Surrogate-model predictions

wurtzite BeO (P63mc), Hf on the Be site paired with a vacant Be site / ML-estimated HSE06 / binding energy with the Fermi level at mid-gap: 3.07 eV
monoclinic HfO2, interstitial Fe beside a Mg atom occupying a Hf site / ML-HSE06 / binding energy (Fermi level at mid-gap): 1.41 eV
diamond cubic Si (Fd-3m), Ni interstitial in the first coordination shell of a single Cl interstitial / ML-predicted HSE06 / association energy for Cl_i(0) + Ni_i(0) → Cl_i–Ni_i(0): 0.32 eV
baddeleyite (ZrO2), Y on Zr's site next to interstitial N / estimated HSE06 (remark: shallow levels aren't counted) / ε(+1/0) above the valence band maximum: 2.19 eV
GeO2, Mo atom at an interstitial site carrying total charge +2, rutile / estimated r2SCAN / kinetic barrier to long-range diffusion: 1.8 eV
wurtzite GaN (P63mc), Na_Ga substitutional defect and a single I atom replacing N on neighbouring sites / surrogate HSE06 / binding energy evaluated at the valence band's top: 1.69 eV
2H-MoS2, nearest-neighbour pair of a single Ga atom replacing Mo and one C atom in place of a host Mo atom / ML-predicted HSE06 (remark: shallow levels aren't counted) / transition level above valence band (0/-1): 0.24 eV
β-Ga2O3, interstitial F next to interstitial H / ML-HSE06 (remark: shallow levels aren't counted) / ε(+1/0) above the valence band maximum: 0.7 eV
germanium, F_Ge-Mo_Ge complex / ML-predicted HSE06 (remark: shallow levels aren't counted) / thermodynamic 0/-1 level above the valence band: 0.56 eV
h-BN (P63/mmc), B_N-F_N pair / surrogate HSE06 / reaction energy gain for B_N(-1) + F_N(0) → B_N–F_N(-1): 1.69 eV
AlN, Ti interstitial, q = +4, wurtzite / surrogate HSE06 / kinetic barrier to long-range diffusion: 2.13 eV
A-La2O3, nearest-neighbor pair of nitrogen substituting for oxygen and carbon in place of one lanthanum atom / estimated HSE06 (remark: shallow levels aren't counted) / transition level for -4/-6 relative to the VBM: 4.7 eV
bixbyite In2O3 (Ia-3), S on O's site next to Ti on In's site / estimated HSE06 / pair binding energy (S_O(+4) + Ti_In(+1) → S_O–Ti_In(+5)): -0.59 eV
orthorhombic Si2N2O, W replacing a Si atom next to a H_i interstitial / surrogate HSE06 (remark: shallow levels aren't counted) / location of ε(0/-1) above the valence band edge: 4.12 eV
4H-SiC, S on C's site next to S on C's site / ML-estimated HSE06 (remark: shallow levels aren't counted) / thermodynamic +2/+1 level above the valence band: 2.72 eV
zinc-blende CdTe (F-43m), Br substituting for Te next to an In_Cd substitution / surrogate HSE06 / binding energy of the 0 complex: 0.06 eV
ceria (CeO2) (Fm-3m), K interstitial beside a Be atom at an interstitial site / ML-HSE06 / binding energy (positive if they attract) (Be_i(0) + K_i(+1) → Be_i–K_i(+1)): 0.29 eV
α-quartz SiO2, F_O-Nb_Si pair / surrogate HSE06 / binding energy (positive if they attract) (between neutral defects): 2.3 eV
alpha-Al2O3, Fe-on-Al substitution in the first coordination shell of a single Cu interstitial / ML-estimated HSE06 (remark: shallow levels aren't counted) / position of the +2/+1 level above the VBM: 2.63 eV
Ir, S substituting Ir and migrating via a Ir vacancy, fcc / ML-estimated r2SCAN / migration energy: 1.64 eV
2H-WS2 (P63/mmc), nearest-neighbour pair of the Mg_W substitutional defect and one Al atom in place of a host W atom / ML-predicted HSE06 / binding energy (Fermi level at the conduction band's bottom): -1.96 eV
wurtzite ZnO (P63mc), Si_Zn substitution next to tantalum substituting for zinc / ML-estimated HSE06 / binding energy associated with Si_Zn(+2) + Ta_Zn(+1) → Si_Zn–Ta_Zn(+3): -0.96 eV
MgO (Fm-3m), interstitial F next to substitutional Fe on the Mg site / surrogate HSE06 (remark: shallow levels aren't counted) / ε(+1/0) above the valence band maximum: 1.2 eV
HfZrO4 (Pc), N on O's site next to Y on Zr's site, an ordered alloy / ML-estimated HSE06 (remark: shallow levels aren't counted) / transition level above valence band (+3/+2): 1.31 eV